According to ML-r2SCAN, AgZn deposited on Si(100), with interfacial Ag has an interface energy of 0.95 J/m². At the ML-r2SCAN level, a dilute Mn impurity in omega-Hf shows a heat of solution from its element of 0.48 eV. According to ML-HSE06, the point defect La_Hg in ordered Hg0.5Cd0.5Te (P3m1, no. 156) (remark: further charges may be stable) has a transition level above valence band (+1/0) of 0.61 eV. At the ML-r2SCAN+rVV10 level, I4122 CdAs2(100) on F-43m GaSb(100) (remark: this method failed a lab check) shows a work of separation of 0.91 J/m². At the ML model of a dielectric-dependent hybrid+SOC level, CaSnO3/Sr0.5Pb0.5Hf0.25Ti0.75O3 on SrZrO3(001) (remark: this method failed a lab check) shows a hole barrier from the first layer into the second of -1.50 eV. According to ML-r2SCAN+rVV10, amorphous Si84B16 oxynitride with 5% N (remark: a learned potential made the glass) has a formation energy of -2.79 eV/atom. According to ML-r2SCAN+rVV10, amorphous Si43Al41B16 oxynitride with 49% N (remark: a learned potential made the glass) has a density of 2.82 g/cm³. At the ML-r2SCAN+rVV10 with HSE06 band edges level, Ba3V2O8(0001) (R-3m) covered by NiSb2(101) (Pnnm) (remark: this method failed a lab check) shows an electron barrier of 3.72 eV. At the ML-r2SCAN+rVV10 level, YGa2(0001) (P6/mmm) on top of YCuS2(001) (Pnma), fit 3 (remark: this method failed a lab check) shows a work of separation of 1.72 J/m². At the ML-HSE06 with spin-orbit coupling where it matters, averaged at 300 K, over all directions level, Li2Ga3AgSe6 (I-42d) shows a mean hole mass in HSE06 of 0.97 mₑ. According to ML-r2SCAN, BaBiO2(NO3) (Cm, no. 8) has an estimated band gap of 2.38 eV. At the ML-r2SCAN+rVV10 level, CdSe(100) (F-43m) on top of BaO(100) (Fm-3m) (remark: this method failed a lab check) shows a work of separation of 0.73 J/m². According to ML-r2SCAN, amorphous scandium phosphorus oxide (P/(Sc+P) = 0.15) (remark: a learned potential made the glass) has a static dielectric constant of 16.5. According to ML-r2SCAN, Fe–Al–B metallic glass (73 at.% Fe, 10 at.% Al and 17 at.% B) (remark: a learned potential made the glass) has a density of 6.86 g/cm³. According to ML-r2SCAN+rVV10 with HSE06 band edges, the point defect Mo_Tl in TlPHSe3 (C2/m, no. 12) (Δμ at the growth limit of lowest defect ΔHf) (remark: further charges may be stable) has a formation energy with Fermi level in mid gap of 2.87 eV. At the ML-r2SCAN+rVV10 with HSE06 band edges level, Ni(001)/corundum-structured Ga2O3(0001) shows an electron barrier of 1.57 eV. According to ML-r2SCAN, Hf2ZrCo15 (Fm-3m, no. 225) has a shear modulus of 79 GPa. At the ML-r2SCAN+rVV10 level, a-Ge–Sb–Se (24 at.% Ge, 25 at.% Sb and 51 at.% Se) (remark: a learned potential made the glass) shows a density of 5.02 g/cm³. According to ML-r2SCAN, TiRe deposited on ZnO(000-1) has an interface energy of -1.65 J/m². At the ML-r2SCAN+rVV10 level, the TaC(100)/ML PtS2 contact shows a unrelaxed work of separation of 1.27 J/m². At the ML-r2SCAN level, Pt5Mn (C2/m) shows a plasma frequency of 4.72 eV. According to ML-r2SCAN+D3, a-Ge–Si–Sb–Te (7 at.% Ge, 12 at.% Si, 23 at.% Sb and 58 at.% Te) (remark: a learned potential made the glass) has a formation energy of 0.02 eV/atom. According to an ML model of a dielectric-dependent hybrid+SOC, the SrSnO3/K0.5Ag0.5Ta0.5Sb0.5O3 heterojunction on a (001) CaTiO3 substrate (remark: this method failed a lab check) has an electron barrier from the first layer into the second of 0.46 eV. At the ML-r2SCAN level, ScZn2P6Br6 (I4/mcm, no. 140) shows an estimated band gap of 0.83 eV.